Formula & Space group & Case & Theory & Remark & Result \\
\hline
Zn$_{4}$MgS$_{5}$ & No. 156 & aluminum dopant on a zinc site & ML-r2SCAN with HSE06 band edges & further charges may be stable & transition level ε(+/0) measured from the VBM 3.41 eV \\
amorphous hafnium lutetium silicon oxynitride (Lu/(Hf+Lu+Si) = 0.28, Si/(Hf+Lu+Si) = 0.11, N/(N+O) = 0.47) & - & - & ML-r2SCAN+rVV10 & a learned potential made the glass & ρ 9.25 g cm⁻³ \\
HfAu$_{2}$O$_{5}$ & No. 14 & - & ML-r²SCAN & - & m$_{h}$* 2.99 m_0 \\
V$_{2}$NiS$_{6}$(20-1) surface & No. 12 & - & ML-r2SCAN+rVV10 & - & γ$_{surf}$ 0.20 J m-2 \\
Rh$_{4}$TaHf$_{5}$ & No. 123 & - & ML-r²SCAN & - & estimated band-gap energy 0.00 eV \\
Cu$_{6}$PrSbSe$_{8}$ & No. 31 & - & ML-r2SCAN+rVV10 & 4f levels left out & estimated band-gap energy 0.00 eV \\
amorphous Hf$_{0.84}$In$_{0.16}$O$_{1.92}$ & - & - & ML-r²SCAN & a learned potential made the glass & static relative permittivity ε$_{r}$ 18.7 \\
KFrSb$_{3}$ & No. 69 & - & ML-r2SCAN+rVV10 & - & estimated band-gap energy 0.24 eV \\
Co$_{7}$Ce$_{2}$B$_{3}$(10-12) surface & No. 191 & - & ML-r²SCAN & - & γ$_{surf}$ 2.14 J m-2 \\
amorphous Zr$_{0.5}$Hf$_{0.33}$Bi$_{0.17}$O$_{1.915}$ & - & - & ML-r2SCAN+rVV10 & a learned potential made the glass & ρ 7.40 g cm⁻³ \\
Ge$_{9}$Si & No. 63 & - & ML-r²SCAN & - & mean linear CTE at room temperature 6.1 10⁻⁶/K \\
CuSi$_{3}$Te$_{3}$As$_{3}$Au$_{2}$(0001) surface & No. 160 & - & ML-BEEF-vdW, on RPBE's structures & - & ΔE_HCOO* (BEEF-vdW) -0.63 eV \\